Machine-learning estimates, not calculations

P63/m Nb3S4(10-10) on I41/amd WB(001) by ML-predicted r2SCAN+rVV10 => work of separation 2.11 J/m²